Wherever a method is named below, the value is a machine-learned estimate of what it would give, not a calculation or measurement. Some random noise has been added.

Estimated DFT-HSE06 | the Br_Se-Fe_Zn complex in zinc-blende SeZn | binding energy of the complex (neutral defects, energy released on pairing) | about 0.6 eV
What does estimated DFT-HSE06 give for the pair binding energy (neutral charge states, negative if unbound) of N on the Mo sublattice immediately neighbouring an added Ag atom on top of the layer in ML MoTe2? about 2.41 eV.
Estimated DFT-HSE06 pair binding energy for neutral defects (positive if bound) for Cr on Sc's site next to interstitial Pd in cubic Sc2O3 (Ia-3): about 1.7 eV.
Q: What is the estimated DFT-HSE06 E_b for neutral pair from neutral constituents (> 0 is attractive) for a pair made of a vanadium atom occupying a gallium lattice site and the zinc self-interstitial in IGZO (InGaZnO₄) (P2/m, no. 10, atomically ordered alloy)? A: about -0.8 eV.
Question: For a single Te atom replacing Si at the interface that Si(001) forms with amorphous La2O3 (remark: an idealized interface; a learned potential made the glass), what is the dopant segregation energy in estimated DFT-r2SCAN? Answer: -0.5 eV.
In the estimated r2SCAN+rVV10 description of a layer of Cu(111) on a substrate of Ta2C(01-12) (anti-CdI2 type) with S at a coverage of 0.33 ML sandwiched between them (remark: this method has passed no lab check, and failed one on pairs that react), the relaxed work of separation is 1.4 J/m^2.
The estimated r2SCAN+rVV10 prediction for the relaxed adhesion energy (work per area to split the interface, minimized over which surface keeps the impurity) of the Cr(110)/TaN-terminated TaN(11-21) (ε-TaN structure) interface after the addition of 1.1e15 atoms/cm² of P (remark: this method has passed no lab check, and failed one on pairs that react) is 2.01 J/m^2.
Estimated segregation energy (energy change on moving the dopant from inside the semiconductor to its most stable interface site) for the Cu3Se2/Si(110) interface with Ge at a site normally held by Si (remark: an idealized interface) (estimated DFT-r2SCAN): -0.1 eV.
Our estimated DFT-r2SCAN estimate of the interfacial work of separation (both surfaces relaxed, impurity retained by the one that binds it more strongly) for a layer of Ta(110) on a substrate of Ta2O5(100) (B-type pentoxide type) with 10.0 atoms of F per square nanometre sandwiched between them (remark: not checked against measurements) is 0.33 J/m^2.
The estimated DFT-HSE06 pairing energy for neutral defects (positive if bound) for the W(Ga)–F(i) pair in beta-gallium oxide is about 3.01 eV.
Property: binding energy of the complex (isolated defects minus complex) for neutral defects; system: F on C's site next to Ge on Si's site in 3C-SiC (F-43m); estimated DFT-HSE06 value: about 1.3 eV.
At the estimated DFT-HSE06 level, the pair binding energy (neutral pair from neutral constituents, positive = bound) for the complex formed by an interstitial Pt atom and an interstitial Ag atom in cuprite Cu2O is 2.11 eV.
Entry for lanthanum on the germanium site adjacent to boron on the silicon site (La_Ge–B_Si) in zinc-blende SiGe (F4̄3m, ordered alloy): estimated DFT-HSE06 Eb (positive if bound) for neutral defects = 1.0 eV.
Estimated DFT-HSE06 binding energy of the complex (> 0 is attractive) for neutral defects for a vacancy of Ti next to Sn on Ti's site in anatase TiO2 (I41/amd): about -0.3 eV.
[estimated r2SCAN+rVV10] The relaxed separation work (lower of the values for leaving the impurity on the film or on the substrate) for Cu(111) in contact with YB6(111) (calcium hexaboride type) across an interface containing 6.9e14 N atoms per square centimetre (remark: this method has passed no lab check, and failed one on pairs that react) is 1.6 J/m^2.
